A fitted model's guesses for real and hypothetical materials:

ML-HSE06+SOC run on CdSe/In0.3125Ga0.6875As0.3125Sb0.6875 heterostructure, pseudomorphic on GaSb(001) (remark: this method failed a lab check) finished: valence band offset Ev(CdSe) − Ev(In0.3125Ga0.6875As0.3125Sb0.6875) = -1.3 eV
ML-r2SCAN+rVV10 with HSE06 band edges run on NaN3(01-12) covered by AlInAs2(100) [zincblende (110)] finished: valence band offset Ev(AlInAs2) − Ev(NaN3) = 2.6 eV